Approximate values: calculated results with some random noise added.

Turning to the C-F pair (C_{N}–F_{i}) in GaN (remark: C_N–F_i(+1) can rearrange into a lower defect; the host may rearrange around C_N–F_i(+1); C_N–F_i can rearrange into a lower defect), the approximate DFT-HSE06 (0/+1) defect level above the top of the valence band amounts to 1.0 eV.
The approximate HSE06 with spin–orbit coupling hole barrier from In0.6875Ga0.3125As into InAs for the InGaAs (68.75% In)/InAs interface, (001) orientation, at the in-plane lattice constant of InAs is 0.3 eV.
In the approximate DFT-r2SCAN description of Be_Ge or Be_Si at the Ge/Si(001) interface (0.84×10¹⁴ per cm²), the energy change on moving the impurity from bulk silicon to the interface is -1.12 eV.
Approximate r2SCAN+rVV10 with HSE06 band edges hole barrier from Li3NbO4 into NaMgAs for the I-43m Li3NbO4(100)/P4/nmm NaMgAs(001) interface: about -4.27 eV.
Checked the approximate DFT-r2SCAN (-2/-1) defect level above the top of the valence band for the Ta-O pair (Ta_{Hf}–O_{i}) in ordered Hf0.5Zr0.5O2 (Pc, an ordered alloy) and got 3.92 eV.
The energy barrier for migration along [0 1 0] obtained with approximate DFT-r2SCAN for Sb_{i} diffusion in YF3 (Pnma, orthorhombic, 3+ charge state) is about 1.6 eV.
For reference, the approximate DFT-r2SCAN transfer energy from bulk Si to bulk Ge for interstitial O at the Ge/Si(111) interface (1.95×10¹⁴ per cm²) is about 1.5 eV.
Entry for interstitial H next to interstitial H in CaF2 (Fm-3m): approximate DFT-r2SCAN (0/+2) defect level above the top of the valence band = 2.3 eV.
Method: approximate HSE06 with spin–orbit coupling; property: hole barrier from InAs0.3125P0.6875 into In0.8125Al0.1875As0.625P0.375; structure: the InAsP (68.75% P)/In0.8125Al0.1875As0.625P0.375 interface, (001) orientation, at the in-plane lattice constant of InP; value: 0.03 eV.
[approximate r2SCAN+rVV10 with HSE06 band edges] The electron barrier from AlP into SrBi2Ta2O9 for the Cmc21 SrBi2Ta2O9(100)/F-43m AlP(100) interface is about -0.33 eV.
Entry for the interface between In0.5Al0.5As and the In0.5Ga0.5As(001) substrate: approximate DFT-HSE06 electron barrier from In0.5Ga0.5As into In0.5Al0.5As = about 0.6 eV.
In approximate DFT-HSE06, the association energy (neutral defects, energy cost of separating the pair) associated with the Al-N pair (Al_{Si}–N_{O}) in zircon (ZrSiO4) is 1.1 eV.
The approximate DFT-HSE06 result for the association energy (p-type limit, E_F = E_v, energy cost of separating the pair) of the Sc-vacancy pair (Sc_{Ga}–V_{Ga}) in GaN (remark: Sc_Ga–v_Ga can rearrange into a lower defect) is about -0.4 eV.
Going by approximate DFT-HSE06, the transfer energy from bulk Si to bulk Ge for Sb in place of Ge or Si at the interface of Ge on Si(111) (1.95×10¹⁴ per cm²) should be about 0.23 eV.
For the association energy (neutral defects, energy cost of separating the pair) for the Cl-N pair (Cl_{C}–N_{i}) in 4H-SiC (remark: N_i can rearrange into a lower defect), the approximate DFT-HSE06 value is 3.2 eV.
